Machine-learning estimates, not calculations

According to ML-predicted HSE06, the nearest-neighbour pair of Re on the Ce sublattice and interstitial K in fluorite CeO2 has a binding energy of the neutral pair of 0.79 eV.

According to estimated HSE06, the 1NN complex of the Lu-on-B substitution with a single Sr atom replacing B in c-BN has a binding energy (attraction positive) for Lu_B(+1) + Sr_B(+1) → Lu_B–Sr_B(+2) of 1.12 eV.